Estimates, from a fitted model

Columns: ML-estimated average volume per atom [Å³]; ML-estimated enthalpy of formation [eV per atom]; ML-estimated bulk modulus [GPa]; ML-estimated shear modulus G [GPa]; ML-estimated hardness [GPa]
MgCoNiTi3O9 = 10.32 -2.8 175 82 9
Li3V4BiCO14 = 12.44 -2.2 56 28.7 4.3
ZnC2S2Cl2 = 22.0 -0.33 11.3 6.1 1.3
Ca2V2TeO9 = 13.89 -2.5 68 31.0 4.4
Ca0.75Sr0.25TiO3 = 11.42 -3.5 174 106 9
BaSi1.2Au0.8 = 26.6 -0.63 54 29.0 3.5
Ca2Na2Si2O7 (P6122) = 13.16 -3.1 78 41.4 5.4
Ba2TaO3P = 19.18 -2.7 86 47.6 5.8
Ga17Sn10 (P-4c2) = 22.5 -0.04 55 21.9 2.2
LiGa(GeS3)2 = 21.9 -0.79 32.6 18.4 3.4
vanadium palladium germanide (V2Pd0.06Ge0.94) = 13.94 -0.40 168 86 7.4
chromium nickel carbide (Cr6Ni6C) = 11.08 -0.08 223 95 8
K2CuP = 26.4 -0.42 24.5 11.4 1.3
Si8H5O5Fe = 14.51 -1.0 34.3 24.2 5.1
rubidium chromium chloride (RbCrCl3) = 26.4 -1.8 18.4 9.6 1.1
Ho0.25Sm0.75HSO5 = 11.47 -2.4 77 33.7 3.2
sodium vanadium telluride (NaVTe3) = 28.7 -0.53 23.7 8.6 1.1
rubidium praseodymium palladium oxide (RbPrPdO3) = 16.40 -2.2 86 45.8 5.5
BaCBrNO = 20.5 -1.7 29.2 14.0 1.7
samarium cobalt carbide (SmCo3C) = 12.59 -0.27 159 67 6.2
La6TiBr10 = 33.2 -2.0 26.6 12.1 1.7
AgAlErPd7 intermetallic = 15.71 -0.60 152 55 4.0
Cs4K3Pr3Mn5Se13 = 31.8 -1.5 25.6 12.8 1.4
calcium gadolinium iron oxide (Ca2Gd2Fe4O11) = 11.66 -2.6 155 76 7.5